crystal, functional, remark, barrier height ΦBn [eV]
Mo2N/AlN(10-10) Schottky junction, ML-r²SCAN with HSE06 band edges, this method failed a lab check, 2.97
HfSi2/GaAs(110) Schottky junction, ML-r²SCAN with HSE06 band edges, this method failed a lab check, 0.61
Co/ZnO(0001) Schottky junction, ML-r²SCAN with HSE06 band edges, this method failed a lab check, 0.52
ZrPd3 on AlN(10-10), ML-r²SCAN with HSE06 band edges, this method failed a lab check, 2.77